ML-HSE predicts that Ti$_{2}$KH$_{2}$Cl$_{6}$ [#163] has a clamped-ion dielectric permittivity ε(∞) of 3.2.

ML-r²SCAN predicts that SnTiZr$_{4}$O$_{12}$ [#4] has an electronic contribution to the dielectric constant from r2SCAN of 5.0.

ML-HSE gives FeRh15O24 [P1] a clamped-ion dielectric permittivity ε(∞) of 8.

ML-r²SCAN+U and HSE06 gives MnCrTiP$_{3}$O$_{12}$ [#161] a clamped-ion dielectric permittivity ε(∞) of 3.2.